Surrogate-model predictions

## m-HfO2, Br–W defect pair (BrO–WHf)
ML-HSE06 results
complex binding energy for Br_O (q = -1) + W_Hf (q = -3) -> (Br_O–W_Hf) (q = -4) (energy released on pairing): 1.36 eV